Hg3S8Zn5 [P-4m2, tetragonal] | ML-GGA-PBEsol | formation energy: -0.54 eV/atom
NiO7Rb2Ta2 (001) surface [I4/mmm, tetragonal] | ML-r²SCAN | ionisation energy: 3.14 eV
MgRh4Sc2Zr [R-3m, rhombohedral] | ML-r²SCAN | bulk modulus B0: 154 GPa
P4/mmm TiAlN2(001) [rock salt (100)] on P4/nmm LaSF(001) | ML-r²SCAN+rVV10 (remark: this method failed a lab check) | ideal work of separation (W_sep): 1.20 J m⁻²
Pm-3m HfIr3(111) on R-3m NaInS2(10-14), fit 2 | ML-r²SCAN+rVV10 with HSE06 band edges (remark: this method failed a lab check) | electron injection barrier: 0.31 eV
BiHf2V [P4/mmm, tetragonal] | ML-r²SCAN | ωp: 3.16 eV
FrH9NaRe [Pnma, orthorhombic] | ML-r²SCAN | electron effective mass: 2.03 mₑ
MgPNS2 [I41/a] | ML-HSE | predicted electronic band gap: 4.17 eV